Estimates, from a fitted model

# ML-estimated bandgap [electronvolts]; ML-estimated thermal conductivity κ [W/(m K)]; ML-estimated linear thermal expansion coefficient [×10⁻⁶ K⁻¹]
YN5Si3, 4.6 9 4.3
barium sodium vanadium oxide BaNaV3O9, 2.8 1.6 11.0
BaIn2B2O7, 3.9 4.0 9.6
potassium lithium fluoride K0.94Li0.06F, 10.4 3.7 33.9
Na2CdGeS4, 2.9 1.5 15.7
Li2Eu1.83La0.03Nb3O10, 2.0 2.0 10.9
B2F2GeO3, 5.7 7.8 12.6
ZnO0.94F0.06, 3.4 17 5.0
chalcopyrite ZnSb2Si, 1.2 12 6.6
CsNi2As3O10, 3.7 3.0 12.3
strontium manganese cobalt oxide Sr3MnCoO6 (R-3c, #167), 1.7 1.6 12.3
SbBrO, 3.0 1.5 23.5
In0.2Ga0.7As0.3P0.8, 1.9 6.2 6.1
lithium platinum cadmium phosphide Li0.8Pt0.2CdP, 1.0 2.3 15.9
KNb3Pb2Se4O20, 3.3 1.4 13.6
Li3AsSe4, 1.8 1.9 20.7
Rb2TiSnI3Br5, 1.5 0.30 31.4
La2H2WO7, 3.9 1.7 12.0
Mn0.92Ni0.08As2S4, 1.7 2.1 15.0
AlTl2InSe4 (I4/mcm), 1.5 0.48 8.7
lithium silver chromium oxide Li0.08Ag0.92Cr3O8, 1.3 2.2 12.5
YbP2BiO8, 3.5 2.7 8.2
cesium lithium indium hydride Cs2LiInH6 (R-3m, #166), 3.6 1.2 31.3
nickel magnesium molybdenum oxide Ni2MgMoO6, 2.0 4.5 10.5
B0.02Ga0.98As, 1.4 19 6.2
Ag2CdS4Si, 2.7 0.56 6.7
Cs3La3P4S16, 3.5 0.9 19.4
Ag2Mn3Te4, 1.2 0.9 9.2
Al0.9Hg0.11Sb0.89Te0.1, 1.3 3.6 5.6
lithium silver indium sulfide Li0.6Ag0.4InS2, 2.5 1.7 9.2
K2HMo2O6N, 3.3 1.6 30.3
HoV4HO12, 2.8 2.6 6.7